Estimated by a model fitted to DFT

ML-estimated r²SCAN+rVV10 gives the hexagonal TaSi2(10-10)/cubic SrHg(110) interface a work of separation of 2.05 J/m².
ML-estimated r²SCAN+rVV10 gives the hexagonal NbSi2(10-10)/cubic SrTiO3(100) interface (remark: this method failed a lab check: work of separation) a work of separation of 2.07 J/m².
ML-estimated r²SCAN+rVV10 predicts that the cubic YP(100)/L12 HfIr3(100) interface has a work of separation of 4.46 J/m².
ML-estimated r²SCAN+rVV10 predicts that the hexagonal LiO(0001)/orthorhombic Zn2SnO4(101) [spinel (111)] interface has a work of separation of 1.86 J/m².
ML-estimated r²SCAN+rVV10 predicts that the cubic RuAl(111)/hexagonal Ho(10-10) interface has a work of separation of 4.38 J/m².
ML-estimated r²SCAN+rVV10 predicts that the orthorhombic NiGe(001)/trigonal SrMg2Bi2(10-11) interface (remark: this method failed a lab check: work of separation) has a work of separation of 0.96 J/m².
ML-estimated r²SCAN+rVV10 gives the tetragonal Zr3Si(100)/WC-type ZrTe(10-10) interface a work of separation of 1.91 J/m².
ML-estimated r²SCAN+rVV10 gives P4/mmm NbIr(101) on P3121 AlPO4(0001) (remark: this method failed a lab check: work of separation) a work of separation of 2.1 J/m².
ML-estimated r²SCAN+rVV10 predicts that the hexagonal Nb3Te4(10-10)/cubic LaPd3(110) interface has a work of separation of 1.95 J/m².
ML-estimated r²SCAN+rVV10 gives the cubic LaPt2(111)/hexagonal SrAg5(0001) interface a work of separation of 2.59 J/m².
ML-estimated r²SCAN+rVV10 predicts that V(110) in contact with SnO2(101) (rutile structure) (remark: this method failed a lab check: a work of adhesion's change between two substrates) has a work of separation of 5.3 J/m².
ML-estimated r²SCAN+rVV10 predicts that the bcc Mo(111)/WC-type ZrTe(11-20) interface has a work of separation of 2.84 J/m².